# Estimates from a network trained on simulations for materials that may not exist

## (001)-oriented Pd5AlTe2 surface [Pnma, no. 62]
ML-r2SCAN results
surface energy γ: 0.18 J/m2